All values below are estimates from a machine-learned model of what the named method would give, not calculations or measurements. Some random noise has been added.

We report the ML-estimated r2SCAN segregation energy (negative when the best interface site is more stable than a site inside the semiconductor) for the Pt interstitial located at the SiGe(110)/Nb boundary (remark: an idealized interface) as -2.4 eV.
The ML-estimated r2SCAN solute segregation energy (energy with the dopant at its preferred interface site less that with it in the semiconductor) for an interface between TiB2 and Ge(001) containing one Pt atom in an interstitial position (remark: an idealized interface) is about -2.55 eV.
Result for W(110) on rock salt-type TaN(110) with Ti impurities at 4.9e14 cm⁻² trapped beneath the film (remark: this method has passed no lab check, and failed one on pairs that react), ML-estimated r2SCAN+rVV10 level, work of separation (relaxed, with the impurity staying on whichever surface gives the lower energy): 4.4 J/m².
The value we adopt for the ML-estimated r2SCAN+rVV10 relaxed adhesion energy (work per area to split the interface, minimized over which surface keeps the impurity) of Sn(100) on VN(001) (rock salt structure) with 1.2e15 atoms/cm² of Cr trapped beneath the film (remark: this method has passed no lab check, and failed one on pairs that react) is about 3.9 J/m².
The table lists the ML-estimated r2SCAN segregation energy (dopant energy at the best interface site minus that inside the semiconductor) for Mg substituting for Si at the NbAu2/Si(001) interface (remark: an idealized interface) as -2.79 eV.
The ML-estimated r2SCAN number for the relaxed work of adhesion of an interface holding 10.1 atoms/nm² of S between Au(001) and MgO(001) (rock salt structure) (remark: not checked against measurements) is 0.2 J/m2.
For a system consisting of the nearest-neighbour pair of the Se_N substitutional defect and the Sb-on-N substitution in GaN, the ML-estimated HSE06 pair binding strength (energy by which the neutral pair lies below its separate neutral constituents) is 0.02 eV.
